Compound & Symmetry & Theory & Imaginary part of the interband dielectric function at 0.75 eV \\
\hline
GdCu3Al2 & Cmmm & ML-r2SCAN & 38.0 \\
AuCuGa6 & No. 12 & ML-r2SCAN & 75 \\
Ba2Pd2Ir & No. 71 & ML-r2SCAN & 16.6 \\
BeCo4Ni4Bi15 & P-6m2 & ML-r2SCAN & 58 \\
SnAuSe3 & No. 11 & ML-r2SCAN+rVV10 & 8.6 \\
Ca3PdGe3 & Cmcm & ML-r2SCAN & 14.4 \\
YPd2In5 & No. 71 & ML-r2SCAN & 39.2 \\
LaScMg4Al2 & No. 166 & ML-r2SCAN & 37.8 \\